Machine-learning estimates for possibly hypothetical materials (not simulated directly):

ML-HSE06 + SOC run on junction between GaP0.5As0.5 and In0.1875Al0.375Ga0.4375As, strained to Al0.375Ga0.625As (001) (remark: this method failed a lab check) finished: ΔEc (second layer relative to the first layer) = -0.09 eV
ML-r2SCAN run on CoAgSb (cobalt silver antimonide) (F-43m, No. 216), (110) slab finished: vacuum work function = 4.54 eV
ML-r2SCAN+rVV10 with HSE06 band edges run on P-3m1 TiSe2(0001) on P63mc CdS(10-10) (remark: this method failed a lab check) finished: n-type Schottky barrier height = 1.29 eV
ML-HSE06 + SOC run on Ge0.875Sn0.125/Si0.5625Ge0.4375 on GaAs(110) (remark: this method failed a lab check) finished: ΔEc (second layer relative to the first layer) = 0.02 eV
ML-r2SCAN+rVV10 with HSE06 band edges run on tetragonal Pd4S (100) deposited on paraelectric BaAl2O4 (10-10) (remark: this method failed a lab check) finished: n-type Schottky barrier height = 2.78 eV
ML-r2SCAN+rVV10 with HSE06 band edges run on P4/mmm FePt(100) on P63/mmc Li3As(0001) (remark: this method failed a lab check) finished: n-type Schottky barrier height = 0.05 eV
ML-r2SCAN run on AgIn(BF4)2 (P-3, No. 147) finished: hole effective mass mp* = 7.6 m₀
ML-r2SCAN+rVV10 with HSE06 band edges run on bcc Mo (100) deposited on monoclinic NdSe2 (100) (remark: this method failed a lab check; 4f levels left out) finished: n-type Schottky barrier height = -0.14 eV
ML-r2SCAN run on Mg4Ge (magnesium germanide) (P4/nmm, No. 129) finished: plasma frequency ωp = 6.23 eV
ML-r2SCAN run on Ga2GeO5 (P6/m, No. 175) finished: enthalpy of formation = -1.90 eV/atom
ML-r2SCAN, quasi-harmonic to first order run on Gd2O2(TeO4) (C2/c, No. 15) finished: r2SCAN-calculated average linear thermal expansivity at T = 300 K = 8.8 ppm/K
ML-r2SCAN run on Sc5SeIr5 (C2/m, No. 12), neutral Ir vacancy, Ir-rich limit finished: ΔEf = 1.00 eV
ML-r2SCAN run on tantalum-iron glass (78 at.% Ta and 22 at.% Fe) (remark: a learned potential made the glass) finished: energy of formation = 0.17 eV/atom
ML-r2SCAN run on Al with Pd in solid solution (400 K) finished: free energy of grain boundary segregation = -0.40 eV
ML-r2SCAN+rVV10 with HSE06 band edges run on tetragonal YSi2 (001) deposited on defect chalcopyrite ZnAl2Se4 (100) (remark: this method failed a lab check) finished: n-type Schottky barrier height = 1.41 eV
an ML model of the study of a defect (r2SCAN+rVV10, against HSE06's band edges) run on Bi2Se3 (bismuth selenide) (C2/m, No. 12), Cu interstitial (remark: further charges may be stable) finished: defect formation energy (DFE) with EF at the center of the band gap, under defect-favoring growth conditions = 0.02 eV
ML-r2SCAN run on Cs10Cr2Ni3H22 (cesium chromium nickel hydride) (I4/mmm, No. 139) finished: hole effective mass mp* = 27.5 m₀
ML-r2SCAN run on NaAsTe2(110) (I41md, No. 109) finished: surface energy per unit area = 0.18 J/m²
an ML model of the study of adsorption in HSE06 (starting from r2SCAN's structures) run on Y18Cr2In6Mo2Ru3 (Pmm2), (010) surface finished: Ead of H using HSE06 = -1.11 eV
ML-r2SCAN+rVV10 with HSE06 band edges run on SiS2 (R-3m), F on S's site (remark: further charges may be stable) finished: (0/1-) thermodynamic transition level above the valence band edge = 2.06 eV
ML-r2SCAN run on amorphous B12.1Ta11.1Zr8.4Hf2O66.5 (remark: a learned potential made the glass) finished: static relative permittivity = 13.6
ML-r2SCAN+U run on LiNi2GaO4 (Cmmm) finished: estimated band gap = 3.42 eV
ML-HSE06 + SOC run on junction between Ge and In0.1875Al0.8125As0.5Sb0.5, strained to GaAs0.625Sb0.375 (110) (remark: this method failed a lab check) finished: ΔEv (first layer relative to the second layer) = 0.49 eV
ML-r2SCAN+U run on CoAs3(PF4)6 (C2/c, No. 15) finished: hole effective mass mp* = 22.6 m₀
ML-DD-RSH-CAM run on Bi2Te3 (bismuth telluride) (R-3m, No. 166), substitutional Sn on the Bi site (remark: further charges may be stable) finished: (0/1-) thermodynamic transition level above the valence band edge = 0.07 eV
ML-r2SCAN run on Hf10VAs5 (hafnium vanadium arsenide) (I422, No. 97) finished: shear modulus G = 76 GPa
ML-HSE06 run on Cs2HgSnS4 (P2/m) finished: estimated band gap = 1.60 eV
ML-HSE06 + SOC run on In0.8125Al0.1875As/Si0.5Ge0.5 on AlAs(001) (remark: this method failed a lab check) finished: ΔEv (first layer relative to the second layer) = -0.05 eV
ML-r2SCAN run on Th5Co3Se2 (thorium cobalt selenide) (P-3m1, No. 164), (10-13) slab finished: surface energy per unit area = 1.00 J/m²
ML-r2SCAN run on nickel-tantalum-tungsten glass (65 at.% Ni, 29 at.% Ta and 6 at.% W) (remark: a learned potential made the glass; the modulus is about 15% above a fully relaxed glass's) finished: Young's modulus (Y) = 153 GPa
ML-r2SCAN+rVV10 run on Zr2Zn4FeCu3Sn2 (P3m1, No. 156) finished: estimated band gap = 0.00 eV
ML-HSE06 run on Y2AsPO2 (P3, No. 143) finished: estimated band gap = 0.29 eV